A fitted model's guesses for real and hypothetical materials (not calculations).

According to ML-r2SCAN, TiCo5Ge [P4/mmm] has an E_coh per atom of 4.66 eV atom⁻¹.
According to ML-r2SCAN, monoclinic Zn2CaK2O4 [C2/m] has an E_coh per atom of 3.90 eV atom⁻¹.